| Compound | Symmetry | System | Method | Result |
|---|---|---|---|---|
| KMg$_2$O$_5$P | P4/mbm, #127 | temperature: 300 K | ML-DFT-r2SCAN | lattice thermal conductivity κ$_{pure}$ of isotopically pure material 4 W/(m·K) |
| SrAlSiN3 | C2221 | temperature: 300 | ML-DFT-r2SCAN | Tr(κ$_L$)/3 of the isotopically pure material at 300 K (BTE, r2SCAN functional) 16 W/(m·K) |
| BaF$_{16}$H$_4$Na$_2$Zr$_2$ | Ima2, #46 | temperature: 300 K | ML-DFT-r2SCAN | lattice thermal conductivity κ$_{pure}$ of isotopically pure material 0.9 W/(m·K) |
| Cu2FeSiO4 | P2/c | at 300 K | ML-DFT-r2SCAN | lattice thermal conductivity κ$_{pure}$ of isotopically pure material 12 W/(m·K) |
| Ag$_2$Cs$_2$InRbS$_4$ | P2$_1$/c, #14 | temperature: 300 | ML-r2SCAN+rVV10 | Tr(κ$_L$)/3 of the isotopically pure material at 300 K (BTE, r2SCAN functional) 0.32 W/(m·K) |
| BaNb$_2$O$_6$ | P$\bar{1}$, #2 | - | ML-DFT-r2SCAN | Tr(κ$_L$)/3 of the isotopically pure material at 300 K (BTE, r2SCAN functional) 2.5 W/(m·K) |
| Cl$_{15}$Ga$_4$In$_3$Te | P6$_3$mc, #186 | temperature: 300 K | ML-r2SCAN+rVV10 | lattice thermal conductivity κ$_{pure}$ of isotopically pure material 0.3 W/(m·K) |
| B$_4$BaEuHf$_2$O$_{12}$ | P$\bar{1}$, #2 | - | ML-DFT-r2SCAN | Tr(κ$_L$)/3 of the isotopically pure material at 300 K (BTE, r2SCAN functional) 2.2 W/(m·K) |
| Cu$_6$O$_5$Rb$_4$ | P6$_3$/m, #176 | - | ML-DFT-r2SCAN | Tr(κ$_L$)/3 of the isotopically pure material at 300 K (BTE, r2SCAN functional) 0.8 W/(m·K) |
| AgCu2AsS4 | Pmn2_1 | - | ML-r2SCAN+rVV10 | Tr(κ$_L$)/3 of the isotopically pure material at 300 K (BTE, r2SCAN functional) 1.3 W/(m·K) |
| BiIrRuSe$_2$Te | Pc, #7 | temperature: 300 | ML-DFT-r2SCAN | Tr(κ$_L$)/3 of the isotopically pure material at 300 K (BTE, r2SCAN functional) 11 W/(m·K) |
| CaS$_6$TeTi | P$\bar{3}$1c, #163 | temperature: 300 K | ML-r2SCAN+U | lattice thermal conductivity κ$_{pure}$ of isotopically pure material 2.4 W/(m·K) |
| BeCd$_4$O$_5$ | Cmc2$_1$, #36 | temperature: 300 | ML-DFT-r2SCAN | Tr(κ$_L$)/3 of the isotopically pure material at 300 K (BTE, r2SCAN functional) 4 W/(m·K) |
| CaMnWO6 | P312 | at 300 K | ML-r2SCAN+U | lattice thermal conductivity κ$_{pure}$ of isotopically pure material 6 W/(m·K) |
| F$_6$FeFrMg | Ima2, #46 | temperature: 300 K | ML-r2SCAN+U | lattice thermal conductivity κ$_{pure}$ of isotopically pure material 1.4 W/(m·K) |
| Cs2NaLiSe2 | Ibam | - | ML-DFT-r2SCAN | Tr(κ$_L$)/3 of the isotopically pure material at 300 K (BTE, r2SCAN functional) 1.1 W/(m·K) |
| Ca$_6$LaO$_{12}$Y$_3$ | R$\bar{3}$c, #167 | temperature: 300 K | ML-r2SCAN+rVV10 | lattice thermal conductivity κ$_{pure}$ of isotopically pure material 2.8 W/(m·K) |
| YScSe3 | Pnma | at 300 K | ML-DFT-r2SCAN | lattice thermal conductivity κ$_{pure}$ of isotopically pure material 1.5 W/(m·K) |
| Y2SnS4 | C2/m | - | ML-r2SCAN+rVV10 | Tr(κ$_L$)/3 of the isotopically pure material at 300 K (BTE, r2SCAN functional) 1.4 W/(m·K) |
| AlO$_3$ | Aea2, #41 | temperature: 300 K | ML-DFT-r2SCAN | lattice thermal conductivity κ$_{pure}$ of isotopically pure material 9 W/(m·K) |
| ScInHfS5 | P-1 | temperature: 300 | ML-r2SCAN+rVV10 | Tr(κ$_L$)/3 of the isotopically pure material at 300 K (BTE, r2SCAN functional) 2.8 W/(m·K) |
| C$_{12}$H$_{17}$Cl$_2$NO$_4$ | P$\bar{1}$, #2 | - | ML-r2SCAN+rVV10 | Tr(κ$_L$)/3 of the isotopically pure material at 300 K (BTE, r2SCAN functional) 1.3 W/(m·K) |
| Be4Zn3Cd3O10 | Pc | at 300 K | ML-DFT-r2SCAN | lattice thermal conductivity κ$_{pure}$ of isotopically pure material 7 W/(m·K) |
| AlIn$_2$O$_6$Sb | P6$_3$/mmc, #194 | temperature: 300 K | ML-DFT-r2SCAN | lattice thermal conductivity κ$_{pure}$ of isotopically pure material 11 W/(m·K) |
| Ac6NiSi2Se14 | P3 | at 300 K | ML-DFT-r2SCAN | lattice thermal conductivity κ$_{pure}$ of isotopically pure material 0.9 W/(m·K) |
| Hf$_5$PtS$_{24}$Ti$_6$ | P$\bar{3}$1m, #162 | temperature: 300 | ML-r2SCAN+rVV10 | Tr(κ$_L$)/3 of the isotopically pure material at 300 K (BTE, r2SCAN functional) 4 W/(m·K) |
| KSbZn | P$\bar{6}$m2, #187 | temperature: 300 K | ML-r2SCAN+rVV10 | lattice thermal conductivity κ$_{pure}$ of isotopically pure material 3 W/(m·K) |
| ordered Sn$_{0.75}$Ge$_{0.25}$S$_2$ | P$\bar{4}$, #81 | temperature: 300 | ML-r2SCAN+rVV10 | Tr(κ$_L$)/3 of the isotopically pure material at 300 K (BTE, r2SCAN functional) 3.0 W/(m·K) |
| Co$_2$F$_{20}$In$_3$Na$_5$ | C2/m, #12 | temperature: 300 K | ML-DFT-r2SCAN | lattice thermal conductivity κ$_{pure}$ of isotopically pure material 1.1 W/(m·K) |
| GeIn$_2$MgS$_{14}$Sn$_4$ | P312, #149 | temperature: 300 K | ML-r2SCAN+rVV10 | lattice thermal conductivity κ$_{pure}$ of isotopically pure material 4 W/(m·K) |
| Ba$_4$O$_6$V | R$\bar{3}$c, #167 | temperature: 300 K | ML-r2SCAN+U | lattice thermal conductivity κ$_{pure}$ of isotopically pure material 2.0 W/(m·K) |
| In2CuTeSeS | P-1 | calculated at 300 K | ML-r2SCAN+rVV10 | lattice thermal conductivity κ$_{pure}$ of isotopically pure material 2.3 W/(m·K) |